A fitted model's guesses for known or invented materials.

Calculations on trigonal HfTaVRu (P3̄1m) with ML-r2SCAN yield a bulk modulus B of 183 GPa.

With ML-HSE06, we obtain for Y2Zn2O3Se2 (I4/mmm) a predicted energy band gap of 2.56 eV.

With ML-HSE06, we obtain for triclinic Mn₂GaH₂F₉ (P1) a high-frequency dielectric constant of 2.09.

Calculations on IrSi3 on amorphous ZrO2 with ML-r2SCAN (remark: a learned potential made the glass) yield a work of separation W_sep without relaxation of 2.18 J/m^2.

Calculations on monolayer MoSSe (Se side down) on NbSe2 with ML-r2SCAN+rVV10 with HSE06 band edges (remark: this method failed a lab check) yield a barrier height Φ_Bn of 1.73 eV.

With ML-r2SCAN, we obtain for tetragonal Hf₃Sc₃Al₆Co₂Au₆ (P4̄m2) a predicted energy band gap of 0.00 eV.

With ML-r2SCAN, we obtain for rhombohedral K₃TlNbO₃F₃ (R3c) a predicted energy band gap of 4.05 eV.

With ML-r2SCAN, we obtain for largely disordered Ca3Mo on amorphous Al2O3 with 4.5 O/nm² between them (remark: a learned potential made the glass) a work of separation W_sep without relaxation of 2.84 J/m^2.